Machine-learning estimates, not calculations

According to surrogate r2SCAN+rVV10, a Pnma PdSi(111)/P4/mcc TaTe4(100) stack has a separation work of 0.98 J/m². According to surrogate r2SCAN+rVV10, a F-43m AlAs(110)/I41/a SrWO4(001) stack has a separation work of 0.95 J/m². According to surrogate r2SCAN+rVV10, a P-3m1 ZrTe2(0001)/R-3 CaSnF6(01-12) stack (remark: this method failed a lab check: work of separation) has a separation work of 0.15 J/m². According to surrogate r2SCAN+rVV10, an Im-3m Na(100)/I4/m Ta4N5(001) stack has a separation work of 0.91 J/m². At the surrogate r2SCAN+rVV10 level, spinel-structured MgAl2O4(001) with an Ag(001) overlayer (remark: this method failed a lab check: a work of adhesion's change between two substrates) shows an ideal work of separation (W_sep) of 0.72 J/m². According to surrogate r2SCAN+rVV10, a Fm-3m HfN(100)/Pm-3m LiTl(110) stack has a separation work of 1.33 J/m². According to surrogate r2SCAN+rVV10, a Cmcm ScGe(010)/Pm-3n Nb3Ge(111) stack has a separation work of 2.78 J/m². According to surrogate r2SCAN+rVV10, an I4/mcm W2B(101)/C2/m Nb2Se(001) stack has a separation work of 2.54 J/m².